A fitted model's guesses (not first-principles results)

When Mg₂Ge₂SbN₃ (space group C2) is calculated with ML-r²SCAN, the directionally averaged lattice thermal conductivity κ_l at 300 K for a monoisotopic composition (Peierls–Boltzmann equation, r2SCAN) is 18.9 W/(m K). We ran ML-r2SCAN, quasi-harmonic to first order on La₂N₂Te (space group C2/c) and found that its direction-averaged linear expansion coefficient α_L(300 K) computed with the r2SCAN functional is 11.0 ×10⁻⁶ K⁻¹. We ran ML-r2SCAN+U on Pd₃CuSr₈F₂₄ (space group P2₁/c) (remark: without LO-TO splitting) and found that its maximum zone-center phonon frequency (no LO-TO splitting) is 517 cm⁻¹. We ran ML-r2SCAN+rVV10 on ScPt(110) [Pm-3m] on top of BN(0001) [P6₃/mmc] (remark: this method failed a lab check) and found that its W_sep is 0.41 J/m².